Machine-learning estimates for known or invented materials (not first-principles results)

Calculations on the N vacancy in orthorhombic CdTiN2 (Pna21) with ML-r2SCAN with HSE06 band edges (remark: further charges may be stable) yield a (+1/0) donor level above the valence band of 2.33 eV.
With ML-HSE06, we obtain for Nb on Hf's site in Hf3GeO8 (P-43m) (remark: further charges may be stable) a (+1/0) donor level above the valence band of 3.16 eV.
Calculations on interstitial Mg in Mg2Sn (Fm-3m) with ML-r2SCAN with HSE06 band edges (remark: further charges may be stable) yield a (+1/0) donor level above the valence band of 0.25 eV.
With ML-r2SCAN with HSE06 band edges, we obtain for interstitial H in columbite-type MgNb2O6 (remark: further charges may be stable) a (+1/0) donor level above the valence band of 4.17 eV.
Calculations on the O vacancy in triclinic Ba24TiMo7O48 (P1) with ML-r2SCAN with HSE06 band edges (remark: further charges may be stable) yield a (+1/0) donor level above the valence band of 2.29 eV.
With ML-r2SCAN with HSE06 band edges, we obtain for interstitial H in monoclinic Ge(TeO3)2 (P21/c) (remark: further charges may be stable) a (+1/0) donor level above the valence band of 3.64 eV.
Calculations on a Ho substitutional on Ga in rhombohedral Ga3AlO6 (R-3) with ML-r2SCAN with HSE06 band edges (remark: further charges may be stable; 4f levels left out) yield a (+1/0) donor level above the valence band of 0.85 eV.
With ML-DD-RSH-CAM, we obtain for a Si substitutional on Ga in rhombohedral GaAlO3 (R32) (remark: further charges may be stable) a (+1/0) donor level above the valence band of 7.48 eV.
With ML-r2SCAN with HSE06 band edges, we obtain for a Cr substitutional on Nb in monoclinic ScNbO4 (P2/c) (remark: further charges may be stable) a (+1/0) donor level above the valence band of 1.81 eV.
With ML-DD-RSH-CAM, we obtain for a Zn antisite on the Se site in orthorhombic SrZnSe2 (Pna21) (remark: further charges may be stable) a (+1/0) donor level above the valence band of 2.30 eV.
Calculations on a Mg substitutional on In in orthorhombic perovskite PrInO3 with ML-r2SCAN with HSE06 band edges (remark: further charges may be stable; 4f levels left out) yield a (+1/0) donor level above the valence band of 0.52 eV.
Calculations on a Cl substitutional on S in chalcopyrite CuBS2 with ML-r2SCAN with HSE06 band edges (remark: further charges may be stable) yield a (+1/0) donor level above the valence band of 1.89 eV.
With ML-DD-RSH-CAM, we obtain for Cl on O's site in BaSn2O5 (Pnma) (remark: further charges may be stable) a (+1/0) donor level above the valence band of 4.78 eV.
Calculations on a Cu substitutional on Ta in triclinic Bi4Ta2O11 (P-1) with ML-r2SCAN with HSE06 band edges (remark: further charges may be stable) yield a (+1/0) donor level above the valence band of 0.46 eV.
With ML-r2SCAN+rVV10 with HSE06 band edges, we obtain for a Br substitutional on Se in monoclinic Cd4(P2Se6)3 (C2/m) (remark: further charges may be stable) a (+1/0) donor level above the valence band of 1.10 eV.
With ML-HSE06, we obtain for N vacancy in C12H6N4 (C2/c) (remark: further charges may be stable) a (+1/0) donor level above the valence band of 0.29 eV.